ML estimates for real and hypothetical materials:

Formula & Space group & Case & Theory & Result \\
\hline
Mg2HgSe3 & Cmc21 & - & ML-HSE06 & estimated band-gap energy 2.31 eV \\
MgCr2(P2O7)2 & P-1 & (010) surface, from the bulk band edges & ML-HSE06 & ionisation energy 8.00 eV \\
V2NiBe2Si & Cmcm & - & ML-r²SCAN & modulus of elasticity in shear 136 GPa \\
AgTiTaSe5(001) slab & P-1 & - & ML-r²SCAN & surface formation energy 0.12 J m⁻² \\